Machine-learning estimates, not calculations

ML-estimated r2SCAN+rVV10 gives the niobium(110)/molybdenum mononitride (10−11) interface (remark: this method has passed no lab check, and failed one on pairs that react) a separation work of 4.35 J/m².